Surrogate-model predictions

TaSb₂(201̄) on top of TiO₂(100) [P4₂/mnm] by ML-r2SCAN+rVV10 (remark: this method failed a lab check: work of separation) => separation work 0.38 J/m²
TiH₂(101) on top of YCu₅(101̄0) by ML-r2SCAN+rVV10 => separation work 1.93 J/m²
Pt₂Ge₃(201) on top of CaO(100) by ML-r2SCAN+rVV10 (remark: this method failed a lab check: work of separation) => separation work 0.97 J/m²
Ni₃Si(110) on top of Cu(100) by ML-r2SCAN+rVV10 => separation work 4.18 J/m²
Ni₂Ge(100) on top of SrCl₂(110) by ML-r2SCAN+rVV10 (remark: this method failed a lab check: work of separation) => separation work 0.65 J/m²
In(101)/YOF(0001) by ML-r2SCAN+rVV10 (remark: this method failed a lab check: a work of adhesion's change between two substrates) => ideal work of separation (W_sep) 0.31 J/m²
R-3m Bi(01-12) on P3121 BeF2(10-11) by ML-r2SCAN+rVV10 (remark: this method failed a lab check: work of separation) => separation work 0.3 J/m²
NiTe₂(0001) on top of Zr₂InN(101̄0) by ML-r2SCAN+rVV10 => separation work 1.26 J/m²
ZrPtGe(001) on top of BiSe₂(101̄) by ML-r2SCAN+rVV10 (remark: this method failed a lab check: work of separation) => separation work 2.18 J/m²
Cmcm YSi(111) on Fm-3m Ac(100) by ML-r2SCAN+rVV10 => separation work 1.57 J/m²
NiSb₂(101) on top of LaRh(001) by ML-r2SCAN+rVV10 => separation work 2.09 J/m²
Na(110) on top of ThN(110) by ML-r2SCAN+rVV10 => separation work 0.82 J/m²
TiAl(101) on top of Nb(110) by ML-r2SCAN+rVV10 => separation work 3.89 J/m²
Sr₂Nb₂O₇(010) on top of cubic ZnS(100) by ML-r2SCAN+rVV10 => separation work 0.73 J/m²
Pt(100) on top of AgLaOS(102) by ML-r2SCAN+rVV10 (remark: this method failed a lab check: work of separation) => separation work 2.08 J/m²
Ni(100) on top of YZn(110) by ML-r2SCAN+rVV10 => separation work 3.96 J/m²